Neural-network predictions for known or invented materials (not first-principles results)

As3Sn [Pm-3m]
functional: ML-r2SCAN, quasi-harmonic to first order
r²SCAN orientation-averaged coefficient of linear thermal expansion at room temperature: 19 ppm/K

rhombohedral NaInO2 (sodium indate) [R-3m, #166]
functional: ML-r2SCAN
average linear thermal expansion coefficient at room temperature: 14 ppm/K

cubic Y3Ga5O12 (YGG) [Ia-3d, #230]
functional: ML-r2SCAN, quasi-harmonic to first order
r²SCAN orientation-averaged coefficient of linear thermal expansion at room temperature: 7 ppm/K

tetragonal Fe2Ir24Ru [I4/mmm, #139]
functional: ML-r2SCAN, quasi-harmonic to first order
r²SCAN orientation-averaged coefficient of linear thermal expansion at room temperature: 7 ppm/K